# Approximate values from a learned model for known or invented materials

Task: estimate the ML-DFT (r2SCAN) result for NaDyO₂ (space group R-3m, #166).
Answer: ion-clamped dielectric constant 3.40

Task: estimate the ML-DFT (r2SCAN) result for Li7PaCd3O8 (space group P1).
Answer: mh 1.88 mₑ

Q: What does ML-DFT (r2SCAN) give for MoCo2Sn3 (space group Pmc21)?
A: The plasma frequency ωp is 2.06 eV.

Q: What does ML-r2SCAN+rVV10 with HSE06 band edges give for CaCrO₄ (100) (I4₁/amd) on top of BeS (111)B (F-43m)?
A: The valence band step from BeS to CaCrO₄ is -2.66 eV.

Q: What does ML-DFT (r2SCAN) give for La2Y4TiSn2Te12Se3 (space group P-1)?
A: The electronic dielectric permittivity εel (r2SCAN meta-GGA) is 12.0.

Task: estimate the ML-r2SCAN+rVV10 result for TaOsS₄ (2L) (remark: this method failed a lab check).
Answer: work of separation 0.362 J m-2

Task: estimate the ML-r2SCAN+rVV10 with HSE06 band edges result for Er (10-11) (P6₃/mmc)/Ga₄GeO₈ (001) (C2/m), coincidence cell 2 (remark: this method failed a lab check; 4f levels left out).
Answer: Schottky barrier to the conduction band 0.20 eV

Task: estimate the ML-r2SCANh result for La2GaN3 (space group C2/c) (remark: without LO-TO splitting).
Answer: ω_max(Γ) 772 cm⁻¹

Q: What does ML-r2SCAN+rVV10 with HSE06 band edges give for CuZn (110) in contact with SnO2-terminated BaSnO₃ (001) (cubic perovskite type)?
A: The Schottky barrier to the conduction band is -0.03 eV.

Q: What does ML-r2SCAN+rVV10 with HSE06 band edges give for Tl (0001) in contact with CuAlO₂ (01−12) (delafossite type)?
A: The Schottky barrier to the conduction band is 1.22 eV.

Task: estimate the ML model of a dielectric-dependent hybrid+SOC result for SrTiO3/SrSnO3 on PbSn0.75Ti0.25O3(001) (remark: this method failed a lab check).
Answer: conduction band step from SrTiO₃ to SrSnO₃ -0.05 eV

Q: What does ML-RPBE give for a (10-10) slab of Ti₅ZrO₄N₂ (space group P-3m1, #164)?
A: The hydrogen adsorption energy calculated with the RPBE functional is -0.68 eV.